Ag₂CrO₄ (silver chromate) (space group I4̄2m, tetragonal) by ML-r2SCAN shifted to the HSE06 gap => direct absorption onset at α = 10 μm⁻¹ 2.56 eV
PbAlTaO₅ (space group C2/c, monoclinic) by ML-r2SCAN shifted to the HSE06 gap => direct absorption onset at α = 10 μm⁻¹ 4.90 eV
ZnAsSeS₂ (space group C2/m, monoclinic) by ML-r2SCAN+rVV10 shifted to the HSE06 gap => direct absorption onset at α = 10 μm⁻¹ 2.66 eV
MgRu₃O₈ (space group Iba2, orthorhombic) by ML-r2SCAN+U shifted to the HSE06 gap => direct absorption onset at α = 10 μm⁻¹ 1.55 eV
C₁₉H₁₉FeSe (space group P2₁, monoclinic) by ML-r2SCAN+rVV10 shifted to the HSE06 gap => direct absorption onset at α = 10 μm⁻¹ 4.13 eV
BaHgO₂ (space group P3₁21, trigonal) by ML-r2SCAN shifted to the HSE06 gap => direct absorption onset at α = 10 μm⁻¹ 4.12 eV
TlScF₄ (space group C2/c, monoclinic) by ML-r2SCAN shifted to the HSE06 gap => direct absorption onset at α = 10 μm⁻¹ 6.03 eV
Ca₆Sc₂Ga₄Se₅S₁₀ (space group Imm2, orthorhombic) by ML-r2SCAN+rVV10 shifted to the HSE06 gap => direct absorption onset at α = 10 μm⁻¹ 3.64 eV
KLa₁₂Sn₂VO₂₄ (space group R3, rhombohedral) by ML-r2SCAN shifted to the HSE06 gap => direct absorption onset at α = 10 μm⁻¹ 5.68 eV
TiO(TeO3) (space group Pnma) by ML-r2SCAN shifted to the HSE06 gap => direct absorption onset at α = 10 μm⁻¹ 4.23 eV
EuSc₂O(BO₃)₂ (space group R32, rhombohedral) by ML-r2SCAN shifted to the HSE06 gap => direct absorption onset at α = 10 μm⁻¹ 3.84 eV
K₃TeN₄(NH)₂ (space group Pccn, orthorhombic) by ML-r2SCAN shifted to the HSE06 gap + SOC => direct absorption onset at α = 10 μm⁻¹ 2.70 eV
Ti₂IrPdBi₂ (space group I4̄2d, tetragonal) by ML-r2SCAN shifted to the HSE06 gap => direct absorption onset at α = 10 μm⁻¹ 1.38 eV
Ba₂₈TiBi₇Sb₇PtS₁₁ (space group I4mm, tetragonal) by ML-r2SCAN shifted to the HSE06 gap + SOC => direct absorption onset at α = 10 μm⁻¹ 1.51 eV
EuGaCl₅ (space group C2/c, monoclinic) by ML-r2SCAN+U+rVV10 shifted to the HSE06 gap => direct absorption onset at α = 10 μm⁻¹ 4.97 eV
GaSi₃N₅ (space group Pna2₁, orthorhombic) by ML-r2SCAN shifted to the HSE06 gap => direct absorption onset at α = 10 μm⁻¹ 6.22 eV
C₁₀H₁₅Sb₅Ag₂FeI₂ (space group P1̄, triclinic) by ML-r2SCAN+rVV10 shifted to the HSE06 gap => direct absorption onset at α = 10 μm⁻¹ 2.86 eV
BaLa2Se4 (space group I-42d) by ML-r2SCAN+rVV10 shifted to the HSE06 gap => direct absorption onset at α = 10 μm⁻¹ 3.17 eV
TmIn₂O₄Br (space group P4/mmm, tetragonal) by ML-r2SCAN shifted to the HSE06 gap => direct absorption onset at α = 10 μm⁻¹ 4.67 eV
InOBr (indium oxybromide) (space group Pmmn, orthorhombic) by ML-r2SCAN+rVV10 shifted to the HSE06 gap => direct absorption onset at α = 10 μm⁻¹ 4.62 eV
CoIrO₃ (space group C2/m, monoclinic) by ML-r2SCAN+U shifted to the HSE06 gap => direct absorption onset at α = 10 μm⁻¹ 1.72 eV
La₂CoIrO₆ (space group P2₁/c, monoclinic) by ML-r2SCAN+U shifted to the HSE06 gap => direct absorption onset at α = 10 μm⁻¹ 1.65 eV
KBa2PaS5 (space group Immm) by ML-r2SCAN+rVV10 shifted to the HSE06 gap => direct absorption onset at α = 10 μm⁻¹ 3.18 eV
Ca₂ZnWO₆ (space group P2₁/c, monoclinic) by ML-r2SCAN+U shifted to the HSE06 gap => direct absorption onset at α = 10 μm⁻¹ 4.87 eV